Surrogate-model predictions

a TiAl(001) (P4/mmm)/Cu2CdSiTe4(001) (I-42m) junction was studied in surrogate r2SCAN+rVV10 (remark: this method failed a lab check: work of separation), where its interface separation energy equals 2.64 J m⁻².
RuAl(110) on Ti-ended Ti2SC(0001) (211 MAX structure) was studied in surrogate r2SCAN+rVV10 (remark: this method has passed no lab check, and failed one on pairs that react), where its work of interfacial separation per unit area equals 4.8 J m⁻².